# ML estimates for known or invented materials (not first-principles results)

We ran ML-r2SCAN on CaSc2TiO6 in R3 and found that its F_vib including zero-point energy at 200 K is 60 meV atom⁻¹.